Surrogate-model predictions (not calculations):

With ML-r²SCAN+rVV10, we obtain for C₁₄H₂₀N₂NaO₂P (space group Cc) a C44 of 4.7 GPa.
Calculations on Pd₅Ga₄La (space group P4/mmm) with ML-r2SCAN (remark: probably metallic, and in good metals electrons carry most of the heat) yield a κ_min of 0.693 W m-1 K-1.